Surrogate-model predictions

compound, functional, remark, work of separation W_sep [J m⁻²]
Pm-3m ThRh3(110) on P63/mcm Sc5Ge3(10-11), estimated r2SCAN+rVV10, -, 4.23
film of Ta(110) on ruthenium diboride-structured RuB₂(110), estimated r2SCAN+rVV10, "this method has passed no lab check, and failed one on pairs that react", 5.42
Ba₂ZnBi₂(010) (Ibam) on an AgYTe₂(001) (P-42₁m) substrate, estimated r2SCAN+rVV10, -, 0.67
Re(0001) on ZrN(110) (rock salt structure), estimated r2SCAN+rVV10, "this method has passed no lab check, and failed one on pairs that react", 4.06
ZrPtGe(001) (Pnma) on a Cu₃Al(001) (Pmmn) substrate, estimated r2SCAN+rVV10, -, 3.04
Y₂C(0001) (R-3m) on a LaRu₂(111) (Fd-3m) substrate, estimated r2SCAN+rVV10, -, 1.73
SrSnO₃(001) (Pnma) on a SrZrO₃(110) (Pm-3m) substrate, estimated r2SCAN+rVV10, -, 3.07
Ta(100) (Im-3m) on a LaOS(111) (Cmce) substrate, estimated r2SCAN+rVV10, this method failed a lab check: work of separation, 2.88
TbN(100) (Fm-3m) on a Sr₃SiO(010) (Pnma) substrate, estimated r2SCAN+rVV10, -, 0.97
W(100) (Im-3m) on an AgScSe₂(10-12) (P-3m1) substrate, estimated r2SCAN+rVV10, this method failed a lab check: work of separation, 2.39
film of CuZn(110) on TiSi₂(001) (C54 type), estimated r2SCAN+rVV10, "this method has passed no lab check, and failed one on pairs that react", 2.76
YGe₃(010) (Cmcm) on a NaLuS₂(0001) (R-3m) substrate, estimated r2SCAN+rVV10, this method failed a lab check: work of separation, 0.47
Pt(110) (Fm-3m) on a CdS(110) (F-43m) substrate, estimated r2SCAN+rVV10, this method failed a lab check: work of separation, 1.87
P42/mnm MgTa2O6(100) on Immm Na2PtO2(010), estimated r2SCAN+rVV10, -, 0.85
TiN(100) (Fm-3m) on an AlTi₄N₃(0001) (P6₃/mmc) substrate, estimated r2SCAN+rVV10, -, 3.15
P4/mmm NbRu(110) on Fm-3m PbS(100), estimated r2SCAN+rVV10, this method failed a lab check: work of separation, 2.38
GdGaO₃(100) (Pnma) on a TcP₃(100) (Pnma) substrate, estimated r2SCAN+rVV10, -, 1.4
TaN(10-10) (P-6m2) on a VRh₃(110) (Pm-3m) substrate, estimated r2SCAN+rVV10, -, 2.96
film of Cu₃Au(111) on delafossite-structured PdCoO₂(01−12), estimated r2SCAN+rVV10, "this method has passed no lab check, and failed one on pairs that react", 1.95
ZnAs(010) (Pbca) on a CdZnTe₂(100) (P-4m2) [zincblende (110)] substrate, estimated r2SCAN+rVV10, -, 0.53
Ir₄Si₅(001) (P2₁/m) on an Al(111) (Fm-3m) substrate, estimated r2SCAN+rVV10, -, 2.75
Zr₃Te(100) (I-4) on a MgB₄(001) (Pnma) substrate, estimated r2SCAN+rVV10, this method failed a lab check: work of separation, 2.86
film of Os(0001) on berlinite-structured AlPO₄(10−12), estimated r2SCAN+rVV10, this method failed a lab check: a work of adhesion's change between two substrates, 1.03
I4/mmm Pt2Si(100) on C2/c Ta2O5(110), estimated r2SCAN+rVV10, this method failed a lab check: work of separation, 1.12